Rough figures, taken from calculations and perturbed at random

formula & space group & system & theory & remark & result \\
\hline
rhombohedral LaAlO3 & R-3c & Ca_La substitutional defect next to substitutional Ca on the La site & approximate HSE06 & - & transition level above valence band (-1/-2) 0.83 eV \\
4H-SiC & - & complex of interstitial C and a C atom at an interstitial site & approximate HSE06 & - & +1/0 thermodynamic level (from VBM) 0.88 eV \\
monoclinic HfO2 & P21/c & substitutional N on the O site directly beside the N_O substitutional defect & approximate HSE06 & - & +4/+3 thermodynamic level (from VBM) 1.14 eV \\
quartz (SiO2) & P3221 & C on O's site next to interstitial F & approximate HSE06 & C_O–F_i can rearrange into a lower defect & ε(0/-1) referenced to the valence band edge 5.34 eV \\
wurtzite AlN & - & Al monovacancy in the first coordination shell of Ca occupying one Al site & approximate HSE06 & the host may rearrange around Ca_Al–v_Al(0); the host may rearrange around Ca_Al–v_Al(-1); Ca_Al–v_Al can rearrange into a lower defect & 0/-1 charge-state transition energy above the VBM 2.43 eV \\
diamond (C) & - & Mg on C's site next to N on C's site & approximate HSE06 & - & transition level above valence band (0/-1) 1.57 eV \\
hexagonal La2O3 & - & Ge on La's site next to Ge on La's site & approximate HSE06 & - & +2/0 ionization level above the VBM 2.63 eV \\
HfZrO4 & Pc & W_Hf-Y_Zr pair, an ordered alloy & approximate HSE06 & some electrons of W_Hf–Y_Zr(-4) may be the host's own & -3/-4 charge-state transition energy above the VBM 5.84 eV \\